gallium tungsten nitride (GaWN3) [R3c, no. 161]; ML-r2SCAN (remark: without LO-TO splitting); highest phonon wavenumber at q = 0 (without LO–TO splitting) 971 cm-1